Q: What does ML-r2SCAN meta-GGA give for LaMg on an a-HfO2 substrate (remark: a learned potential made the glass)?
A: The rigid work of separation is 2.74 J/m^2.

Task: estimate the ML-r2SCAN meta-GGA result for BaOs on an a-HfO2 substrate (remark: a learned potential made the glass).
Answer: rigid work of separation 2.09 J/m^2

Task: estimate the ML-r2SCAN meta-GGA result for PdOs on an a-HfO2 substrate (remark: a learned potential made the glass).
Answer: rigid work of separation 1.31 J/m^2

Q: What does ML-r2SCAN meta-GGA give for Zr3W on amorphous HfSiO4 (remark: a learned potential made the glass)?
A: The rigid work of separation is 2.74 J/m^2.

Task: estimate the ML-r2SCAN meta-GGA result for crystalline NiRh on an a-HfSiO4 substrate (remark: a learned potential made the glass).
Answer: rigid work of separation 0.87 J/m^2

Q: What does ML-r2SCAN meta-GGA give for BaSi on an a-HfSiO4 substrate (remark: a learned potential made the glass)?
A: The rigid work of separation is 1.95 J/m^2.

Task: estimate the ML-r2SCAN meta-GGA result for largely disordered Zr3Pt on amorphous ZrO2 with 2 O/nm² between them (remark: a learned potential made the glass).
Answer: rigid work of separation 4.39 J/m^2

Q: What does ML-r2SCAN meta-GGA give for crystalline Zr3Mg on an a-HfO2 substrate (remark: a learned potential made the glass)?
A: The rigid work of separation is 3.45 J/m^2.